Machine-learning estimates, not calculations

formula	theory	remark	work per unit area to separate the interface into two free surfaces [J m⁻²]
P4/mmm CoPt(100) on Pnma CaSnO3(010)	estimated r2SCAN+rVV10	this method failed a lab check: work of separation	2.06
I41/amd WB(001) on Fm-3m NaF(100)	estimated r2SCAN+rVV10	this method failed a lab check: work of separation	0.71
orthorhombic K2Se3(110) with a D022 NbGa3(101) overlayer	estimated r2SCAN+rVV10	this method failed a lab check: work of separation	1.3
Pm-3m LuMg(100) on P42/nmc ZrO2(001)	estimated r2SCAN+rVV10	this method failed a lab check: work of separation	3.07
columbite MgNb2O6(100) with a trigonal GaPO4(10-10) overlayer	estimated r2SCAN+rVV10	-	0.63
P42/n Ag4SiO4(111) on Fm-3m HfO2(110)	estimated r2SCAN+rVV10	-	1.54
orthorhombic Ag2SO4(011) with a cubic Ge(110) overlayer	estimated r2SCAN+rVV10	-	1.11
P-4m2 Ga2AsP(100) [zincblende (110)] on P4/nmm CaHCl(001)	estimated r2SCAN+rVV10	-	0.28
bcc Cs(110) with a tetragonal W2B(211) overlayer	estimated r2SCAN+rVV10	-	1
trigonal CaMg2Sb2(0001) with a NiAs-type RhTe(10-10) overlayer	estimated r2SCAN+rVV10	this method failed a lab check: work of separation	0.58
monoclinic As2Se3(010) with a tetragonal Ba2SnO4(001) overlayer	estimated r2SCAN+rVV10	-	0.44
cubic MgAg(110) with a tetragonal CrO2(110) overlayer	estimated r2SCAN+rVV10	-	2.43